# Properties predicted by machine learning for materials that may not exist (not first-principles results)

With ML-r2SCAN, we obtain for trigonal CaGeWO<sub>6</sub> (space group P-31c) a C13 of 58 GPa.